Surrogate-model predictions

Compound & Functional & Remark & Work of separation [J/m²] \\
\hline
film of B2 VTc (110) on orthorhombic GdAlO$_3$ (001) & ML-r2SCAN+rVV10 & this method failed a lab check: work of separation & 2.39 \\
film of hexagonal WC (11$\bar{2}$0) on orthorhombic W$_2$C (010) & ML-r2SCAN+rVV10 & - & 5.69 \\
film of monoclinic TaAs$_2$ (20$\bar{1}$) on hexagonal PtSn (10$\bar{1}$0) & ML-r2SCAN+rVV10 & - & 1.48 \\
film of TaN (10$\bar{1}$0) (P$\bar{6}$m2) on orthorhombic Pd$_2$B (101) & ML-r2SCAN+rVV10 & - & 1.69 \\
film of hexagonal Nb$_3$Te$_4$ (10$\bar{1}$0) on scheelite CaWO$_4$ (001) & ML-r2SCAN+rVV10 & this method failed a lab check: work of separation & 0.84 \\
Os (0001)/NiGe (210) & ML-r2SCAN+rVV10 & this method has passed no lab check, and failed one on pairs that react & 3.37 \\
film of rhombohedral LaCuO$_3$ (01$\bar{1}$2) on tetragonal Cs$_2$HgO$_2$ (110) & ML-r2SCAN+rVV10 & this method failed a lab check: work of separation & 0.81 \\
film of orthorhombic Cd$_2$GeAs$_4$ (100) on hexagonal SrAgP (0001) & ML-r2SCAN+rVV10 & - & 1.06 \\
film of fluorite ThO$_2$ (111) on orthorhombic Ta$_3$N$_5$ (001) & ML-r2SCAN+rVV10 & - & 1.4 \\
film of tetragonal Hf$_5$Te$_4$ (100) on CsCl-type NdCd (110) & ML-r2SCAN+rVV10 & - & 1.22 \\
film of hexagonal ZrB$_2$ (11$\bar{2}$0) on cubic FeNi$_3$ (100) & ML-r2SCAN+rVV10 & - & 4.1 \\
film of CsCl-type HoHg (100) on tetragonal YB$_4$ (110) & ML-r2SCAN+rVV10 & - & 3.63 \\
film of bcc W (110) on trigonal HfS$_2$ (0001) & ML-r2SCAN+rVV10 & this method failed a lab check: work of separation & 1.45 \\
P63/mmc NbSe2(0001) on P63/mmc Pt2Si3(0001) & ML-r2SCAN+rVV10 & - & 1.25 \\
Pm-3m HoMg(100) on P63/m Nb3Te4(10-10) & ML-r2SCAN+rVV10 & - & 2.21 \\
film of marcasite-type CuSe$_2$ (010) on cubic TaN (100) & ML-r2SCAN+rVV10 & - & 1.64 \\